Machine-learning estimates, not calculations

Crystal	Symmetry	Case	Functional	Result
wurtzite ZnO	P6_3mc	nearest-neighbor F_O–Sc_Zn pair	surrogate HSE06	binding energy E_b (positive if bound) for E_F at midgap -0.66 eV
sapphire (Al2O3)	-	nearest-neighbor In_Al–Lu_Al pair	ML-estimated HSE06	binding energy E_b (positive if bound) for (In_Al-Lu_Al)[-2] formed from In_Al[-2] + Lu_Al[0] 0.61 eV
α-quartz SiO2	P3221	K on Si's site next to interstitial Li	ML-predicted HSE06	binding energy E_b (positive if bound) for (K_Si-Li_i)[+2] formed from K_Si[+1] + Li_i[+1] 0.06 eV
3C-SiC	F-43m	nearest-neighbor Fe_i–Na_i pair	surrogate HSE06	binding energy E_b (positive if bound) for (Fe_i-Na_i)[+3] formed from Fe_i[+2] + Na_i[+1] -0.6 eV